Machine-learning estimates, not calculations

Q: What does ML-predicted r2SCAN+rVV10 give for a film of LaZn (110) on Rb2ZnCl4 (010) (remark: this method failed a lab check: work of separation)?
A: The work per unit area to separate the interface into two free surfaces is 0.41 J m-2.

Q: What does ML-predicted r2SCAN+rVV10 give for a film of Sr3SnO (100) on CuBr (110) (remark: this method failed a lab check: work of separation)?
A: The work per unit area to separate the interface into two free surfaces is 1.3 J m-2.

Task: estimate the ML-predicted r2SCAN+rVV10 result for a film of MoGe2 (001) on Co2MnGa (110).
Answer: work per unit area to separate the interface into two free surfaces 3.41 J m-2

Task: estimate the ML-predicted r2SCAN+rVV10 result for a film of Pt3Ge2 (001) on Pt2Si (100).
Answer: work per unit area to separate the interface into two free surfaces 2.34 J m-2